{"compound": "LiPu2Si6Ge", "space_group": "C2/m", "method": "ML-DFT-r2SCAN", "free-carrier plasma frequency [eV]": 1.63}
{"compound": "CuAg2Sn6Te3", "space_group": "Pmn21", "method": "ML-DFT-r2SCAN", "free-carrier plasma frequency [eV]": 3.53}
{"compound": "PdAuIn2", "space_group": "Cmcm", "method": "ML-r2SCAN+rVV10", "free-carrier plasma frequency [eV]": 6.43}
{"compound": "LaY4GaCoAu4", "space_group": "P4/mmm", "method": "ML-DFT-r2SCAN", "free-carrier plasma frequency [eV]": 3.64}
{"compound": "Y2Zn2PtRh", "space_group": "Pm-3", "method": "ML-DFT-r2SCAN", "free-carrier plasma frequency [eV]": 3.64}
{"compound": "CaZr2Se3", "space_group": "Immm", "method": "ML-r2SCAN+rVV10", "free-carrier plasma frequency [eV]": 3.91}
{"compound": "TbMoFe11", "space_group": "Imm2", "method": "ML-DFT-r2SCAN", "free-carrier plasma frequency [eV]": 2.63}
{"compound": "KTi6O4N4", "space_group": "P21/m", "method": "ML-DFT-r2SCAN", "free-carrier plasma frequency [eV]": 2.48}
{"compound": "Ca2Ta3ZnAs4", "space_group": "P-4m2", "method": "ML-DFT-r2SCAN", "free-carrier plasma frequency [eV]": 3.28}
{"compound": "Zr2MoGa2", "space_group": "P4/mbm", "method": "ML-DFT-r2SCAN", "free-carrier plasma frequency [eV]": 3.45}
{"compound": "Ba6CoAu2S", "space_group": "R3", "method": "ML-DFT-r2SCAN", "free-carrier plasma frequency [eV]": 1.34}
{"compound": "ScTa2Ti6NiRu8", "space_group": "P4mm", "method": "ML-DFT-r2SCAN", "free-carrier plasma frequency [eV]": 3.39}
{"compound": "Y2ScNiGa3Ge2", "space_group": "Fdd2", "method": "ML-DFT-r2SCAN", "free-carrier plasma frequency [eV]": 3.05}
{"compound": "NbRh2Zr", "space_group": "Pmmn", "method": "ML-DFT-r2SCAN", "free-carrier plasma frequency [eV]": 4.12}
{"compound": "Sm4Y2AlCrO2", "space_group": "P4/mmm", "method": "ML-DFT-r2SCAN", "free-carrier plasma frequency [eV]": 2.48}
{"compound": "ScZr2Ru5B2", "space_group": "P21", "method": "ML-DFT-r2SCAN", "free-carrier plasma frequency [eV]": 2.85}
{"compound": "Th4Co3C5", "space_group": "C2/m", "method": "ML-DFT-r2SCAN", "free-carrier plasma frequency [eV]": 1.62}
{"compound": "Mn3Be2Cu2", "space_group": "P4/mmm", "method": "ML-DFT-r2SCAN", "free-carrier plasma frequency [eV]": 3.78}
{"compound": "MgScTi6O12", "space_group": "Ia-3", "method": "ML-DFT-r2SCAN", "free-carrier plasma frequency [eV]": 1.21}
{"compound": "Hf3InC", "space_group": "Cmcm", "method": "ML-DFT-r2SCAN", "free-carrier plasma frequency [eV]": 3.90}
{"compound": "SrScSi4", "space_group": "Cm", "method": "ML-DFT-r2SCAN", "free-carrier plasma frequency [eV]": 3.06}
{"compound": "Ba2OAl2", "space_group": "C2/c", "method": "ML-DFT-r2SCAN", "free-carrier plasma frequency [eV]": 1.52}
{"compound": "ThCu4Zn8", "space_group": "I4/mmm", "method": "ML-DFT-r2SCAN", "free-carrier plasma frequency [eV]": 4.47}
{"compound": "Ag2Si", "space_group": "Fm-3m", "method": "ML-DFT-r2SCAN", "free-carrier plasma frequency [eV]": 8.33}